Rough figures, taken from calculations and perturbed at random.

For the Mo Σ13(510) GB with interstitial N at site 1, approximate r2SCAN gives the segregation energy per point defect as -1.6 eV.
Within approximate LDA (VASP, on a learned potential's structure), the segregation energy per point defect for a Σ5(210) grain boundary in Cu with a vacancy at the loose site in a 2-fold supercell comes to about 0.19 eV.
In the approximate LDA (VASP, mesh ang: 32) description of the B-doped Co Σ27(115) grain boundary (compact substitutional site), the segregation energy per point defect is -1.80 eV.
Using approximate r2SCAN, we find that the segregation energy per point defect for a Σ19(331) grain boundary in Co with substitutional F at the loose site is about -2.9 eV.
Turning to a Σ27(115) grain boundary in Cu with O at interstitial site 1, the approximate r2SCAN (Ansatz, on a learned potential's structure, coarse mesh) segregation energy per point defect amounts to -0.83 eV.
The approximate r2SCAN number for the segregation energy per point defect of a Σ5(310) Mo GB with S_Mo at the loose site in a cell enlarged by a factor of 3 is -1.6 eV.
The short answer is that the approximate r2SCAN segregation energy per point defect for a Σ9(221) Cu grain boundary with C segregated to interstitial position 3 in a supercell of 2 GB unit cells is -0.3 eV.
System: a Σ7(123) grain boundary in W with substitutional O at its most open site; functional: approximate LDA (VASP, on a learned potential's structure); segregation energy per point defect: about -3.51 eV.
Approximate r2SCAN (VASP, on a learned potential's structure, cutoff ev: 450, mesh ang: 32, semicore: True) | Σ9(221) Mo with S_i at GB site 1 | segregation energy per point defect | -3.13 eV
In this work, the segregation energy per point defect for a Σ11(113) Ir grain boundary with O segregated to interstitial site 3 at the approximate LDA (VASP, on a learned potential's structure, mesh ang: 32) level is about -0.80 eV.
The approximate r2SCAN (Ansatz, on a learned potential's structure, mesh ang: 32, spin orbit: True) value of the segregation energy per point defect for a Σ3(111) grain boundary in W, second form, with its tight atom taken out is -4.56 eV.
For a system consisting of the W Σ13(510) GB with interstitial P at site 1, the approximate r2SCAN (Ansatz, on a learned potential's structure, mesh ang: 32) segregation energy per point defect is -3.45 eV.
